ML-HSE06 + spin-orbit coupling predicts that the junction between AlP and Al$_{0.6875}$Ga$_{0.3125}$As$_{0.5625}$P$_{0.4375}$, pseudomorphic on Al$_{0.25}$Ga$_{0.75}$P(001) (remark: this method failed a lab check) has a valence band discontinuity ΔE$_{v}$ (positive if higher in AlP) of -0.65 eV.
ML-HSE06 + spin-orbit coupling gives the junction between Hg$_{0.125}$Mg$_{0.875}$S$_{0.9375}$Se$_{0.0625}$ and Al$_{0.125}$Ga$_{0.875}$As$_{0.5}$P$_{0.5}$, pseudomorphic on InP(001) (remark: this method failed a lab check) a valence band discontinuity ΔE$_{v}$ (positive if higher in Hg$_{0.125}$Mg$_{0.875}$S$_{0.9375}$Se$_{0.0625}$) of -1.74 eV.
ML-HSE06 + spin-orbit coupling gives the junction between Ge and Si$_{0.28125}$Ge$_{0.625}$Sn$_{0.09375}$, pseudomorphic on GaAs(001) (remark: this method failed a lab check) a valence band discontinuity ΔE$_{v}$ (positive if higher in Ge) of 0.05 eV.
ML-HSE06 + spin-orbit coupling predicts that MgSe/InP on Al0.75Ga0.25Sb(001) (remark: this method failed a lab check) has a valence band discontinuity ΔE$_{v}$ (positive if higher in MgSe) of -1.36 eV.
ML-HSE06 + spin-orbit coupling gives In0.1875Ga0.8125As0.6875Sb0.3125/In0.4375Al0.5625As on InAs(001) (remark: this method failed a lab check) a valence band discontinuity ΔE$_{v}$ (positive if higher in In$_{0.1875}$Ga$_{0.8125}$As$_{0.6875}$Sb$_{0.3125}$) of 0.53 eV.
ML-HSE06 + spin-orbit coupling gives Si0.6875Ge0.28125Sn0.03125/Ge on Ge(110) (remark: this method failed a lab check) a valence band discontinuity ΔE$_{v}$ (positive if higher in Si$_{0.6875}$Ge$_{0.28125}$Sn$_{0.03125}$) of -0.38 eV.
ML-HSE06 + spin-orbit coupling gives the junction between InAsSb (Sb fraction 0.125) and Cd$_{0.1875}$Mg$_{0.8125}$Se$_{0.75}$Te$_{0.25}$, pseudomorphic on InP(001) (remark: this method failed a lab check) a valence band discontinuity ΔE$_{v}$ (positive if higher in InAs$_{0.875}$Sb$_{0.125}$) of 1.27 eV.
ML-HSE06 + spin-orbit coupling gives the junction between InAlAs (In fraction 0.4375) and GaAsSb (Sb fraction 0.0625), pseudomorphic on Ge(110) (remark: this method failed a lab check) a valence band discontinuity ΔE$_{v}$ (positive if higher in In$_{0.4375}$Al$_{0.5625}$As) of -0.23 eV.